# Estimates from a network trained on simulations for known or invented materials

Compound	Space group	Case	Functional	Result
omega-titanium	-	dilute Si solute	ML-DFT-r2SCAN	solution energy relative to the elemental solute -1.32 eV
Pt(100)–1L-HfSe2 interface	-	-	ML-r²SCAN+rVV10	ideal work of separation (unrelaxed) 1.46 J/m²
AuLiMgSiTe4	Pc	-	ML-HSE06+D3	formation energy from the elements -0.49 eV atom⁻¹
Rb3Zn7	Cmmm	-	ML-DFT-r2SCAN	ħω_p (r²SCAN) 3.45 eV